ML-r²SCAN with HSE06 band edges gives a Ta_Zr center in lutetium zirconium oxide Lu2ZrO5 (space group Cmcm) (remark: further charges may be stable) a (+/0) level relative to the valence band maximum of 4.73 eV.
ML-DFT (r2SCAN) predicts that the (111) surface plane of strontium gallium niobium oxide Sr2GaNbO6 (space group Fm-3m) has a valence band maximum below the vacuum level of 4.99 eV.
ML-DFT (r2SCAN) predicts that AgCNH2S2 (space group I-42d) has an average electron effective mass of 0.86 m₀.
ML-r²SCAN+rVV10 predicts that the (100) surface plane of C2H6O6P2Pu (space group P21/c) has a valence band maximum below the vacuum level of 5.87 eV.